Machine-learning estimates (not simulated directly):

ML-r2SCAN+rVV10 run on Ta2C(01−12) (anti-CdI2 structure)–Sr(111) interface (remark: this method failed a lab check) finished: contact angle = 0 degrees
ML-r2SCAN+rVV10 run on Bi(0001) on Ti-ended Ti2SnC(0001) (211 MAX structure) (remark: this method failed a lab check) finished: contact angle = 0 degrees
ML-r2SCAN+rVV10 run on TiSi2(001) (C49 structure)–NiAl(110) interface (remark: this method failed a lab check) finished: contact angle = 64 degrees
ML-r2SCAN+rVV10 run on B-terminated HfB2(0001) (aluminium diboride structure)–Fe(110) interface (remark: this method failed a lab check) finished: contact angle = 21 degrees
ML-r2SCAN+rVV10 run on TiN(001) (rock salt structure)–La(111) interface (remark: this method failed a lab check) finished: contact angle = 2 degrees
ML-r2SCAN+rVV10 run on Al3Sc(111) on ScN(001) (rock salt structure) (remark: this method failed a lab check) finished: contact angle = 98 degrees
ML-r2SCAN+rVV10 run on Si-terminated CoSi(111) (FeSi structure)–Rh(001) interface (remark: this method failed a lab check) finished: contact angle = 58 degrees
ML-r2SCAN+rVV10 run on Pd(001) on ZrN(110) (rock salt structure) (remark: this method failed a lab check) finished: contact angle = 31 degrees
ML-r2SCAN+rVV10 run on Ni2Si(210) (Co2Si structure)–CuPd(110) interface (remark: this method failed a lab check) finished: contact angle = 26 degrees
ML-r2SCAN+rVV10 run on Al-terminated V2AlC(0001) (211 MAX structure)–Pt(001) interface (remark: this method failed a lab check) finished: contact angle = 3 degrees
ML-r2SCAN+rVV10 run on TiAl(101) on SrO-ended SrTiO3(001) (cubic perovskite structure) (remark: this method failed a lab check) finished: contact angle = 117 degrees
ML-r2SCAN+rVV10 run on WB(112) (α-MoB structure)–Pd(111) interface (remark: this method failed a lab check) finished: contact angle = 0 degrees